These calculated values have been blurred a little, so none is exact

When the nearest-neighbour pair of Y occupying one Hf site and a single Li interstitial in m-HfO2 is calculated with approximate HSE06, the reaction energy gain for Y_Hf(-1) + Li_i(+1) → Y_Hf–Li_i(0) is 0.41 eV.